GaN/amorphous PrNbO₄ interface by ML-r2SCAN with hybrid band edges (remark: a learned potential made the glass; this method failed a lab check; 4f levels left out) -> conduction band offset (PrNbO₄ relative to GaN) 1.31 eV
trigonal CrWN₂ in P3̄m1, (W_N + N_W) defect complex, charge: 0 by ML-r²SCAN -> site-exchange energy for two neighboring atoms 10.65 eV
orthorhombic CsBeAsO₄ in Pna2₁ by ML-r²SCAN -> hole effective mass mh* 4.7 m₀
amorphous SiO₂/HfO₂ with a mixed-oxide dipole layer (75% Bi, 25% Al) by ML-r²SCAN (remark: a learned potential made the glass; this method failed a lab check; the HfO2 is largely crystalline) -> Vt shift -0.580 V
TaNi3 on GaAs(110) by ML-r²SCAN -> interfacial energy 1.11 J/m^2
film of trigonal SnS₂ (0001) on orthorhombic Mg₂SiO₄ (100) by ML-r2SCAN+rVV10 (remark: this method failed a lab check) -> work of separation 0.38 J/m^2
monoclinic La₂ScBiO₃ in C2, oxygen vacancy (V(O)) by ML-HSE06 (remark: further charges may be stable) -> ε(0/-) − Ev 0.70 eV
Ca₅Si₃/AlGaN₂ (0001) by ML-r²SCAN -> interfacial energy 0.84 J/m^2